Surrogate-model predictions for materials that may not exist.

ML-r2SCAN run on BaTiBiMo₂O₁₀ (#2) finished: pressure coefficient of the band gap dE_g/dP = -16 meV/GPa
ML-r2SCAN+U run on CaGdFeTiO6 (Pc) finished: pressure coefficient of the band gap dE_g/dP = 3 meV/GPa